Surrogate-model predictions

formula & method & separation work [J m⁻²] \\
\hline
tetragonal Zr$_{3}$GeO$_{8}$ (101)/tetragonal AgAlTe$_{2}$ (101) & surrogate r2SCAN+rVV10 & 1 \\